# Values estimated by a neural network

[ML-r2SCAN with hybrid band edges] Si0.8La0.2O1.9/1L WS2 heterojunction (remark: a learned potential made the glass; this method failed a lab check): conduction band offset (Si0.8La0.2O1.9 relative to WS2) = 2.6 eV
[ML-r2SCAN and r2SCAN+rVV10] Ra5Ga4Se10 (space group Cm): high-frequency relative permittivity = 5.7
[ML-r2SCAN+rVV10] glassy B36N64 (ρ = 2.292 g/cm³) (remark: a learned potential made the glass): formation energy per atom = -0.8 eV/atom
[ML-HSE06] LiRa3Ti5P3O21 (space group Cmc2_1): predicted band-gap energy = 4.1 eV
[an ML model of the study of adsorption in HSE06+D4 (starting from r2SCAN's structures)] SmNbSi (space group P4/nmm), (1 0 0) facet: E_ads(O) from HSE06+D4 = -3.2 eV
[ML-r2SCAN] Tl2CoMnO6 (space group R3), neutral O vacancy, O-rich: E_f = 1.8 eV
[ML-r2SCAN] Al2O3/La3Ir interface (remark: a learned potential made the glass; this method failed a lab check): effective metal work function = 3.4 eV
[ML-r2SCAN] non-crystalline Zr64Co19Ni17 (remark: a learned potential made the glass; the modulus is about 15% above a fully relaxed glass's): elastic modulus = 75 GPa
[ML-r2SCAN+D3] amorphous Ge35As30S25Te10 (remark: a learned potential made the glass): formation energy per atom = 0.0 eV/atom
[ML-r2SCAN] LiInGaAsS2 (space group Imm2): mh = 0.5 m₀
[ML-r2SCAN] non-crystalline Y56Fe11Si14B19 (remark: a learned potential made the glass; the modulus is about 15% above a fully relaxed glass's): elastic modulus = 59 GPa
[ML-PBEsol] Cr2SC (space group P6_3/mmc): room-temperature resistivity = 72 micro-ohm cm
[ML-r2SCAN with HSE06 band edges] film of TaB2 on Ge(100) (remark: this method failed a lab check): Schottky barrier height for electrons = 0.6 eV
[ML-r2SCAN+rVV10] two-layer LaBr3 (remark: this method failed a lab check): interlayer separation energy = 0.29 J m-2
[ML-r2SCAN+rVV10] Sr3GeH5I (space group R-3c): mh = 1.3 m₀
[ML-r2SCAN+rVV10] I4/mcm Ni2B(110) deposited on Fm-3m Rb2PbCl6(111) (remark: this method failed a lab check): work of interfacial separation = 1.8 J m-2
[ML-HSE06 + spin-orbit coupling] GaAsSb (Sb content 31.25%)/In0.375Al0.1875Ga0.4375As heterojunction, coherently strained to (001)-oriented InP (remark: this method failed a lab check): valence band discontinuity ΔEv (positive if higher in GaAs0.6875Sb0.3125) = 0.4 eV
[ML-r2SCAN] Ba2CuN2 (space group I4/mmm), (1 1 0) facet: electron work function = 2.6 eV
[ML-r2SCAN] Mn3V3Si2C2 (space group P4_2/mcm): predicted band-gap energy = 0.0 eV
[ML-r2SCAN] amorphous W58Co24Ni18 (remark: a learned potential made the glass; the modulus is about 15% above a fully relaxed glass's): elastic modulus = 200 GPa
[ML-r2SCAN+rVV10] Pnma GeS(100) deposited on P6_3mc BeO(11-20) (remark: this method failed a lab check): work of interfacial separation = 0.3 J m-2
[ML-r2SCAN+rVV10] SrLi3Zn4Au4 (space group Fm-3): predicted band-gap energy = 0.0 eV
[ML-r2SCAN] film of FeNi on InAlAs2(001): γ_int = 1.8 J m-2
[ML-r2SCAN] Ca6TiO8 (space group Cmcm), (1 2 0) facet: ionization potential (IP) = 4.3 eV
[ML-r2SCAN] Zr2Al2Co2TcNi2Ir3 (space group Pmm2): ħω_p = 2.5 eV
[ML-r2SCAN] Nd4NiSi3O13 (space group P6_3), neutral vacancy on the O sublattice, O-rich chemical potentials: E_f = 5.7 eV
[ML-r2SCAN] tin in hexagonal close-packed cobalt at 800 K: segregation free energy at grain boundaries (ΔF_seg) = -0.6 eV
[ML-r2SCAN+rVV10] glassy Hf0.59Si0.29Zr0.12O1.217N0.522 (remark: a learned potential made the glass): elastic modulus = 143 GPa
[ML-r2SCAN] Y2PaTc2 (space group C2/c): heat of formation = -0.2 eV/atom
[ML-r2SCAN] film of NiP on GaN(10-10): γ_int = 1.6 J m-2
[ML-r2SCAN] TiHf2P3 (space group Immm): B0 = 148 GPa
[ML-r2SCAN+rVV10 with HSE06 band edges] 1T-TaS2/1L α-In2Se3 (tetrahedral In down) (remark: this method failed a lab check): Schottky barrier height for electrons = 1.1 eV